We used a machine-learned model to estimate what the named method would give for every value below; these are not calculations or measurements. Some random noise has been added.

Turning to the vacancy-centred CAlV cluster in silicon, the ML-HSE06 total complex binding energy (summed formation energies of the neutral constituents minus that of the neutral cluster) amounts to about 1.9 eV.
The ML-HSE06 value of the association energy (positive means attraction) for neutral pair from neutral constituents for the Ta interstitial next to a Br-on-Se substitution in 2H-Se₂W (P6₃/mmc) is 0.97 eV.
Using ML-HSE06, we find that the Eb for neutral defects (isolated defects minus complex) for a Se–Nb defect pair (Se_Si–Nb_i) in zinc-blende SiGe (F-43m, ordered alloy) is 0.86 eV.
The value we adopt for the ML-HSE06 binding energy (neutral defects, energy cost of separating the pair) of Zn on B's site next to interstitial Ti in zinc-blende BAs is 2.2 eV.
The predicted work of adhesion (energy per area to part the interface into relaxed surfaces, leaving the impurity where the energy is lower) for the interface between Li (110) and Nb-terminated NbB$_{2}$ (0001) containing a sheet density of 8.4e14 H atoms per cm² (remark: this method has passed no lab check, and failed one on pairs that react), using ML-r2SCAN+rVV10, is 2.09 J m-2.
For a vacancy of In next to interstitial Ni in CuAu-I ordered InGaAs2 (P-4m2, an ordered alloy), ML-HSE06 gives the pair binding energy (> 0 is attractive) for neutral defects as about 2.4 eV.
Note that the ML-HSE06 binding energy (positive if they attract) (between neutral defects) for interstitial Hf next to interstitial Zn in rhombohedral LaAlO3 (R-3c) is about 0.59 eV.
System: the Sb (0001)/rutile-type TiO$_{2}$ (110) boundary decorated with Cl at a dose of 7.3e14 cm^-2 (remark: not checked against measurements); functional: ML-r2SCAN; relaxed adhesion energy (work per area to split the interface, minimized over which surface keeps the impurity): about 0.0 J m-2.
Note that the ML-r2SCAN+rVV10 relaxed interfacial work of separation for a layer of Ag (111) on a substrate of Si$_{2}$N$_{2}$O (010) with a sheet density of 9.3e14 Cr atoms per cm² sandwiched between them (remark: this method failed its lab check) is about 1.97 J m-2.
Density functional theory with ML-r2SCAN puts the segregation energy (final minus initial energy as the dopant leaves the semiconductor interior for the best interface site) for an interface between NbGe$_{2}$ and Si (111) containing Zn on a host lattice site (remark: an idealized interface) at -1.56 eV.
